crystal  symmetry  method  estimated band gap Eg [eV]
C16H10F10KNO  #2  ML-hybrid DFT (HSE06)  4.21